Surrogate-model predictions

Within ML-predicted r²SCAN+rVV10, rock-salt HoS(100) grown on CsCl-type PrHg(111) is found to have a work of separation per unit area of 1.25 J/m². tetragonal TiAl(001) grown on tetragonal Ni3P(100) was studied in ML-predicted r²SCAN+rVV10, where its work of separation per unit area equals 4.72 J/m². tetragonal YB4(001) grown on monoclinic LaNbO4(110) was studied in ML-predicted r²SCAN+rVV10 (remark: this method failed a lab check: work of separation), where its work of separation per unit area equals 2.26 J/m². monoclinic Mg3P2O8(011) grown on α-CdP2(100) was studied in ML-predicted r²SCAN+rVV10, where its work of separation per unit area equals 0.43 J/m². Within ML-predicted r²SCAN+rVV10, I4/mmm TiAl3(112) on R-3m NaHoS2(0001) (remark: this method failed a lab check: work of separation) is found to have a work of separation per unit area of 0.46 J/m². Pm-3m LuMg(111) on R-3c Ni3C(01-12) was studied in ML-predicted r²SCAN+rVV10, where its work of separation per unit area equals 4.48 J/m². Within ML-predicted r²SCAN+rVV10, Ti(0001) on a HfSi(111) substrate (remark: this method has passed no lab check, and failed one on pairs that react) is found to have an interface separation energy of 4.13 J/m². Within ML-predicted r²SCAN+rVV10, hexagonal Hf5Si3(10-10) grown on orthorhombic HfGeTe4(010) (remark: this method failed a lab check: work of separation) is found to have a work of separation per unit area of 1.71 J/m². Within ML-predicted r²SCAN+rVV10, orthorhombic BaAg2(011) grown on TiSi2(010) (Cmcm) is found to have a work of separation per unit area of 1.55 J/m². Within ML-predicted r²SCAN+rVV10, α-Ga(100) grown on hexagonal NbB2(10-11) is found to have a work of separation per unit area of 1.92 J/m². NiAl(110) on a NiGe(210) substrate was studied in ML-predicted r²SCAN+rVV10 (remark: this method has passed no lab check, and failed one on pairs that react), where its interface separation energy equals 2.29 J/m². Fd-3m Bi2Ir2O7(100) on P4/mbm YB4(001) was studied in ML-predicted r²SCAN+rVV10, where its work of separation per unit area equals 3.83 J/m². Within ML-predicted r²SCAN+rVV10, I4/m Nb5Te4(100) on P6/mmm ScB2(11-20) is found to have a work of separation per unit area of 1.05 J/m². Within ML-predicted r²SCAN+rVV10, orthorhombic Zr2Se(010) grown on orthorhombic Ag3PS4(010) (remark: this method failed a lab check: work of separation) is found to have a work of separation per unit area of 2.7 J/m². Within ML-predicted r²SCAN+rVV10, P-6m2 NbN(10-11) on Pnma GeS(100) (remark: this method failed a lab check: work of separation) is found to have a work of separation per unit area of 2.31 J/m². cubic Sc3InN(111) grown on rock-salt NdSb(100) was studied in ML-predicted r²SCAN+rVV10, where its work of separation per unit area equals 1.54 J/m². Pnma HfSi(001) on P63/mcm Ti5Si3(10-10) was studied in ML-predicted r²SCAN+rVV10, where its work of separation per unit area equals 3.22 J/m². Within ML-predicted r²SCAN+rVV10, cubic BaMoO3(111) grown on hexagonal MoC(11-20) is found to have a work of separation per unit area of 3.93 J/m². bcc Nb(110) grown on monazite NdPO4(001) was studied in ML-predicted r²SCAN+rVV10 (remark: this method failed a lab check: work of separation), where its work of separation per unit area equals 1.57 J/m². ferroelectric orthorhombic HfO2(110) grown on wurtzite CuI(11-20) was studied in ML-predicted r²SCAN+rVV10, where its work of separation per unit area equals 0.61 J/m². cubic LaZn(110) grown on monoclinic TiO(20-1) was studied in ML-predicted r²SCAN+rVV10, where its work of separation per unit area equals 1.73 J/m². Pm-3m YMg(110) on I41/amd Mo2N(001) was studied in ML-predicted r²SCAN+rVV10, where its work of separation per unit area equals 3.03 J/m². cubic BaMoO3(110) grown on cubic Sc3InN(110) was studied in ML-predicted r²SCAN+rVV10, where its work of separation per unit area equals 1.94 J/m². I4/mmm MoSi2(001) on F-43m GaP(110) was studied in ML-predicted r²SCAN+rVV10 (remark: this method failed a lab check: work of separation), where its work of separation per unit area equals 1.65 J/m². Within ML-predicted r²SCAN+rVV10, cubic AuZn(111) grown on hexagonal GaN(11-20) (remark: this method failed a lab check: work of separation) is found to have a work of separation per unit area of 1.96 J/m². Im-3m Ta(110) on I4/mmm Pt2Si(112) was studied in ML-predicted r²SCAN+rVV10, where its work of separation per unit area equals 4.47 J/m². Within ML-predicted r²SCAN+rVV10, Fe(110) on a SnO2-terminated BaSnO3(001) substrate (remark: this method failed a lab check: a work of adhesion's change between two substrates) is found to have an interface separation energy of 2.36 J/m². Within ML-predicted r²SCAN+rVV10, tetragonal Ta4N5(001) grown on cubic V3Sb(100) is found to have a work of separation per unit area of 3.29 J/m². trigonal PtSe2(0001) grown on trigonal Sc2C(0001) was studied in ML-predicted r²SCAN+rVV10, where its work of separation per unit area equals 2.38 J/m². orthorhombic Rb2S3(100) grown on rhombohedral CaCN2(01-12) was studied in ML-predicted r²SCAN+rVV10, where its work of separation per unit area equals 0.45 J/m². Within ML-predicted r²SCAN+rVV10, wurtzite CuI(10-10) grown on scheelite-type ZrGeO4(112) is found to have a work of separation per unit area of 0.38 J/m². orthorhombic Ni3B(001) grown on tetragonal Nb5Si3(100) was studied in ML-predicted r²SCAN+rVV10, where its work of separation per unit area equals 4.76 J/m².